Output of a DFT surrogate for real and hypothetical materials (not first-principles results):

In<sub>0.5625</sub>Ga<sub>0.4375</sub>P<sub>0.25</sub>Sb<sub>0.75</sub>/Al<sub>0.375</sub>Ga<sub>0.625</sub>Sb heterojunction, coherently strained to (001)-oriented GaAs by ML-HSE06+SOC (remark: this method failed a lab check) => barrier height for holes going from In<sub>0.5625</sub>Ga<sub>0.4375</sub>P<sub>0.25</sub>Sb<sub>0.75</sub> to Al<sub>0.375</sub>Ga<sub>0.625</sub>Sb 0.07 eV
CSeTiZr [P6<sub>3</sub>mc] by ML-r2SCAN => orientation-averaged linear expansion coefficient α(300 K) 7.7 ×10⁻⁶ K⁻¹